Estimated by a model fitted to DFT

formula & space group & case & method & remark & result \\
\hline
beta-Ga2O3 & C2/m & first-neighbour pair formed by the Y_Ga substitutional defect and Zr substituting for Ga & surrogate HSE06 & - & defect-pair binding energy for Y_Ga(0) + Zr_Ga(+1) → Y_Ga–Zr_Ga(+1) 0.07 eV \\
wurtzite GaN & P63mc & nearest-neighbour pair of an extra Co atom between lattice sites and Ti at a site normally held by Ga & estimated HSE06 & shallow levels aren't counted & transition level above valence band (+1/0) 3.16 eV \\
monoclinic ZrO2 & - & N_O–V_O pair [+3] & ML-estimated r2SCAN & - & kinetic barrier to long-range diffusion 1.82 eV \\
orthorhombic Si2N2O & - & oxygen replacing a nitrogen atom beside boron replacing a silicon atom & ML-HSE06 & shallow levels aren't counted & energy of the 0/-2 transition above the valence band top 6 eV \\
zinc-blende InP & - & F occupying one P site as a nearest neighbour of Ge occupying one In site & ML-HSE06 & - & binding energy for F_P(0) + Ge_In(+1) → F_P–Ge_In(+1) 0.77 eV \\
tungstenite (WS2) & P63/mmc & Sr on W's site next to a vacancy of W & ML-estimated HSE06 & - & binding energy for Sr_W(-1) + v_W(-1) → Sr_W–v_W(-2) 2.02 eV \\
rutile SnO2 & - & W_Sn-V_O pair & ML-HSE06 & shallow levels aren't counted & +2/+1 charge-state transition energy above the VBM 2.34 eV \\
ZrN & - & Re_N–V_N complex, rock-salt & surrogate r2SCAN & - & rate-limiting migration barrier 4.02 eV \\
monoclinic HfO2 & - & Nb_Hf-F_i complex & ML-predicted HSE06 & shallow levels aren't counted & (0/-1) level measured from the valence band maximum 3.97 eV \\
CdTe & F-43m & F migration by the vacancy mechanism, zinc-blende, on Te's site, paired with a vacancy of Te, charge +3 & ML-estimated r2SCAN & - & migration barrier 1.14 eV \\
2H-MoS2 & P63/mmc & single Li atom replacing Mo and the Al-on-Mo substitution on neighbouring sites & ML-estimated HSE06 & - & fixed-charge binding energy for Al_Mo(-1) + Li_Mo(0) → Al_Mo–Li_Mo(-1) 0.94 eV \\
wurtzite ZnO & - & As on Zn's site next to Ga on Zn's site & ML-estimated HSE06 & - & binding energy (Fermi level at the valence band's top) -1.4 eV \\
rhombohedral LaAlO3 & - & Hf replacing a La atom next to a Co interstitial & ML-HSE06 & - & energy gain upon Hf_La(+1) + Co_i(+1) → Hf_La–Co_i(+2) 0.33 eV \\
LiTaO3 & R3c & S_int carrying total charge +2, rhombohedral & ML-predicted r2SCAN & - & hopping barrier for long-range diffusion 1.38 eV \\
4H-SiC & P63mc & complex of a S_C substitution and a Cl atom at an interstitial site & ML-HSE06 & - & binding energy (attraction positive) for S_C(+2) + Cl_i(+1) → S_C–Cl_i(+3) -1.15 eV \\
In2O3 & Ia-3 & Nb migration by the interstitial mechanism, bixbyite, charge +1 & surrogate r2SCAN & - & migration energy 1.71 eV \\
AlN & - & Re_Al–V_Al complex in the -1 charge state, wurtzite & ML-estimated r2SCAN & - & rate-limiting migration barrier 3.2 eV \\
cuprite Cu2O & - & F_O-Be_i complex & ML-predicted HSE06 & - & binding energy in the neutral charge state 1.58 eV \\
CaF2 & Fm-3m & Mn substituting for Ca paired with a H atom at an interstitial site & estimated HSE06 & - & binding energy (positive if they attract) (Fermi level at mid-gap) 0.46 eV \\
α-quartz SiO2 & P3221 & Ca on Si's site next to Mg on Si's site & ML-estimated HSE06 & shallow levels aren't counted & -1/-2 thermodynamic level below the CBM 3.92 eV \\
MgO & - & complex formed by Sc incorporated on the Mg sublattice and a vanadium interstitial & ML-estimated HSE06 & - & E_bind for (Sc_Mg–vanadiumᵢ)⁴⁺ formed from Sc_Mg⁺ + vanadiumᵢ³⁺ (positive = bound) -1.41 eV \\
C & Fd-3m & Ge_C-O_i complex & estimated HSE06 & - & neutral complex dissociation energy 0.03 eV \\
zinc-blende SiGe & F-43m & yttrium in place of one germanium atom next to a vacant germanium site, an ordered alloy & ML-HSE06 & shallow levels aren't counted & transition level above valence band (0/-1) 0.44 eV \\
diamond cubic Si & - & first-neighbour pair formed by substitutional Zn on the Si site and a single Al atom replacing Si & surrogate HSE06 & - & binding energy (positive if they attract) (Al_Si(-1) + Zn_Si(0) → Al_Si–Zn_Si(-1)) 0.89 eV \\
HfSiO4 & - & P interstitial carrying total charge +3, zircon-type & ML-estimated r2SCAN & - & migration barrier 1.84 eV \\
In0.5Ga0.5As, with In and Ga in alternate (001) planes (the real alloy is mostly random) & - & Cu on the Ga sublattice adjacent to substitutional P on the Ga site & ML-predicted HSE06 & - & binding energy when E_F lies at mid-gap 1.12 eV \\
zinc-blende GaAs & F-43m & Zn_Ga-Cr_i pair & ML-predicted HSE06 & - & binding energy, neutral complex from neutral partners 1.53 eV \\
zircon, ZrSiO4 & - & La substituting for Zr adjacent to a vacant O site & ML-HSE06 & shallow levels aren't counted & +1/-1 thermodynamic level below the CBM 2.69 eV \\
bixbyite Sc2O3 & - & Ni_i^+1 & ML-estimated HSE06 & - & migration enthalpy 0.85 eV \\
hexagonal La2O3 & - & interstitial Cl atom and W on the La sublattice side by side & surrogate HSE06 & - & binding energy, neutral complex from neutral partners 2.48 eV \\
h-BN & P63/mmc & single B vacancy as a nearest neighbour of substitutional Ta on the B site & ML-predicted HSE06 & shallow levels aren't counted & transition level below conduction band (+1/0) 3.41 eV \\
θ-Al2O3 & - & 1NN complex of Hf substituting for Al with an interstitial C atom & ML-HSE06 & - & fixed-charge binding energy (q = +2) -0.42 eV \\